Calculated results with some random noise added

{"compound": "4H-SiC", "space_group": "P63mc", "system": "F on the C site beside As substituting for Si", "method": "approximate HSE06", "remark": "at or just beyond a band edge in HSE06", "transition level above valence band (+3/+2) [eV]": -0.05}
{"compound": "hafnon, HfSiO4", "system": "+3 state of F_O with a neighbouring V_O", "method": "approximate r2SCAN", "remark": "The guest and the vacancy have formal charges of one sign, so they may repel, and be kept together only by the definition; The r2SCAN search in 324 sites also met a path whose top is at only about 1.7 eV", "migration energy (in all three dimensions) [eV]": 2.28}